{"compound": "cubic AlCu2Au", "space_group": "Fm-3m", "method": "ML-r2SCAN meta-GGA", "inverse volume compressibility [GPa]": 153}
{"compound": "hexagonal Sm3BeAlS7", "space_group": "P63", "method": "ML-r2SCAN meta-GGA", "inverse volume compressibility [GPa]": 65}
{"compound": "orthorhombic Y2PtO4", "space_group": "Cmce", "method": "ML-r2SCAN meta-GGA", "inverse volume compressibility [GPa]": 150}
{"compound": "monoclinic ThCPt", "space_group": "C2/m", "method": "ML-r2SCAN meta-GGA", "inverse volume compressibility [GPa]": 148}
{"compound": "Y2Au2Al3", "space_group": "Cmcm", "method": "ML-r2SCAN meta-GGA", "inverse volume compressibility [GPa]": 97}
{"compound": "NdHf7Co3Mo7P9", "space_group": "P-3", "method": "ML-r2SCAN meta-GGA", "inverse volume compressibility [GPa]": 194}
{"compound": "monoclinic Li2SiS3", "space_group": "P21/m", "method": "ML-r2SCAN meta-GGA", "inverse volume compressibility [GPa]": 26}
{"compound": "MoRhCoPt", "space_group": "P4mm", "method": "ML-r2SCAN meta-GGA", "inverse volume compressibility [GPa]": 249}
{"compound": "tetragonal WMoPaIr", "space_group": "I-4m2", "method": "ML-r2SCAN meta-GGA", "inverse volume compressibility [GPa]": 243}
{"compound": "rhombohedral Pd3Ta2Se8", "space_group": "R3c", "method": "ML-r²SCAN+rVV10", "inverse volume compressibility [GPa]": 29}
{"compound": "monoclinic Mn2Sb3As", "space_group": "Pm", "method": "ML-r2SCAN meta-GGA", "inverse volume compressibility [GPa]": 52}
{"compound": "cubic Ti4Ni2Be", "space_group": "Fd-3m", "method": "ML-r2SCAN meta-GGA", "inverse volume compressibility [GPa]": 151}
{"compound": "Nd8Sn2Ge5Se8", "space_group": "P2/m", "method": "ML-r²SCAN+rVV10", "inverse volume compressibility [GPa]": 68}
{"compound": "monoclinic RhMoO4F", "space_group": "C2/m", "method": "ML-r2SCAN meta-GGA", "inverse volume compressibility [GPa]": 66}
{"compound": "orthorhombic GeTeSe", "space_group": "Pmmn", "method": "ML-r²SCAN+rVV10", "inverse volume compressibility [GPa]": 24}
{"compound": "hexagonal Y3IrAl3Ge2", "space_group": "P-62m", "method": "ML-r2SCAN meta-GGA", "inverse volume compressibility [GPa]": 103}
{"compound": "tetragonal LaRu2GeP", "space_group": "I4mm", "method": "ML-r2SCAN meta-GGA", "inverse volume compressibility [GPa]": 118}
{"compound": "Sr2HgAsP", "space_group": "Cmc21", "method": "ML-r2SCAN meta-GGA", "inverse volume compressibility [GPa]": 46}
{"compound": "orthorhombic CaSn3S4", "space_group": "Cmmm", "method": "ML-r²SCAN+rVV10", "inverse volume compressibility [GPa]": 61}
{"compound": "tetragonal La5ZnTe4", "space_group": "I4/m", "method": "ML-r²SCAN+rVV10", "inverse volume compressibility [GPa]": 56}
{"compound": "Bi12As2Pd2Au3", "space_group": "Fm-3m", "method": "ML-r²SCAN+rVV10", "inverse volume compressibility [GPa]": 68}
{"compound": "tetragonal Li7SrCo10Al12", "space_group": "P4/nmm", "method": "ML-r2SCAN meta-GGA", "inverse volume compressibility [GPa]": 43}
{"compound": "Ca4GeAs", "space_group": "I4/mmm", "method": "ML-r2SCAN meta-GGA", "inverse volume compressibility [GPa]": 40}
{"compound": "monoclinic Ti3Fe2Ge4", "space_group": "C2/m", "method": "ML-r2SCAN meta-GGA", "inverse volume compressibility [GPa]": 130}